Surrogate-model predictions

Crystal & Functional & Work of separation [J/m²] \\
\hline
LaSn3 (100) covered by ZrN (100) & surrogate r²SCAN+rVV10 & 2.03 \\